Estimates from a network trained on simulations for real and hypothetical materials

Calculations on the β-(Al0.75Ga0.25)2O3/β-Al0.5In0.5GaO3 heterojunction, strained to β-In0.5Ga1.5O3 (−201) with an ML model of a dielectric-dependent hybrid + SOC (remark: this method failed a lab check) yield a valence band lineup (β-Al1.5Ga0.5O3 measured from β-Al0.5In0.5GaO3) of -0.55 eV.
With an ML model of a dielectric-dependent hybrid + SOC, we obtain for the barium titanate/lead metastannate heterojunction, strained to PbHf0.5Ge0.5O3 (001) (remark: this method failed a lab check) a valence band lineup (BaTiO3 measured from PbSnO3) of -0.23 eV.
With an ML model of a dielectric-dependent hybrid + SOC, we obtain for the β-Al0.75In0.25GaO3/β-(Al0.75Ga0.25)2O3 heterojunction, strained to β-Ga2O3 (001) (remark: this method failed a lab check) a valence band lineup (β-Al0.75In0.25GaO3 measured from β-Al1.5Ga0.5O3) of 0.25 eV.
With an ML model of a dielectric-dependent hybrid + SOC, we obtain for LaGa0.75Sc0.25O3/LaScO3 on KNb0.75Sb0.25O3(001) (remark: this method failed a lab check) a valence band lineup (LaGa0.75Sc0.25O3 measured from LaScO3) of -0.01 eV.
Calculations on the Ba0.5Ca0.5GeO3/Ba0.5Sr0.5ZrO3 heterojunction, strained to SrZrO3 (001) with an ML model of a dielectric-dependent hybrid + SOC (remark: this method failed a lab check) yield a valence band lineup (Ba0.5Ca0.5GeO3 measured from Ba0.5Sr0.5ZrO3) of 0.61 eV.
With an ML model of a dielectric-dependent hybrid + SOC, we obtain for β-Al0.5In0.25Ga1.25O3/β-AlIn0.25Ga0.75O3 on β-Al0.75Ga1.25O3(010) (remark: this method failed a lab check) a valence band lineup (β-Al0.5In0.25Ga1.25O3 measured from β-AlIn0.25Ga0.75O3) of 0.20 eV.
Calculations on the K0.5Ag0.5TaO3/KNb0.25Sb0.75O3 heterojunction, strained to PbSnO3 (001) with an ML model of a dielectric-dependent hybrid + SOC (remark: this method failed a lab check) yield a valence band lineup (K0.5Ag0.5TaO3 measured from KNb0.25Sb0.75O3) of 0.37 eV.
Calculations on La0.5Bi0.5Al0.25Sc0.75O3/CaGeO3 on PbTiO3(001) with an ML model of a dielectric-dependent hybrid + SOC (remark: this method failed a lab check) yield a valence band lineup (La0.5Bi0.5Al0.25Sc0.75O3 measured from CaGeO3) of 1.10 eV.
With an ML model of a dielectric-dependent hybrid + SOC, we obtain for the silver niobate/KNb0.25Sb0.75O3 heterojunction, strained to SrTiO3 (001) (remark: this method failed a lab check) a valence band lineup (AgNbO3 measured from KNb0.25Sb0.75O3) of 1.37 eV.
With an ML model of a dielectric-dependent hybrid + SOC, we obtain for the β-(Al0.375Ga0.625)2O3/β-AlGaO3 heterojunction, strained to β-AlIn0.5Ga0.5O3 (010) (remark: this method failed a lab check) a valence band lineup (β-Al0.75Ga1.25O3 measured from β-AlGaO3) of 0.04 eV.
Calculations on β-Al1.5In0.5O3/β-In0.5Ga1.5O3 on β-Ga2O3(010) with an ML model of a dielectric-dependent hybrid + SOC (remark: this method failed a lab check) yield a valence band lineup (β-Al1.5In0.5O3 measured from β-In0.5Ga1.5O3) of -0.26 eV.
With an ML model of a dielectric-dependent hybrid + SOC, we obtain for PbZr0.25Ti0.75O3/BaSnO3 on PrScO3(001) (remark: this method failed a lab check) a valence band lineup (PbZr0.25Ti0.75O3 measured from BaSnO3) of 1.53 eV.
With an ML model of a dielectric-dependent hybrid + SOC, we obtain for the PbHf0.25Ge0.75O3/K0.5Na0.5Nb0.5Sb0.5O3 heterojunction, strained to SrTiO3 (001) (remark: this method failed a lab check) a valence band lineup (PbHf0.25Ge0.75O3 measured from K0.5Na0.5Nb0.5Sb0.5O3) of 1.25 eV.
With an ML model of a dielectric-dependent hybrid + SOC, we obtain for the lead hafnate/barium stannate heterojunction, strained to SrSn0.75Ti0.25O3 (001) (remark: this method failed a lab check) a valence band lineup (PbHfO3 measured from BaSnO3) of 1.43 eV.
With an ML model of a dielectric-dependent hybrid + SOC, we obtain for the K0.5Na0.5Ta0.5Sb0.5O3/BaHf0.75Sn0.25O3 heterojunction, strained to BiAl0.5Lu0.5O3 (001) (remark: this method failed a lab check) a valence band lineup (K0.5Na0.5Ta0.5Sb0.5O3 measured from BaHf0.75Sn0.25O3) of -0.32 eV.
With an ML model of a dielectric-dependent hybrid + SOC, we obtain for β-Ga2O3/β-Al0.75In0.5Ga0.75O3 on β-Al0.5In0.5GaO3(001) (remark: this method failed a lab check) a valence band lineup (β-Ga2O3 measured from β-Al0.75In0.5Ga0.75O3) of 0.01 eV.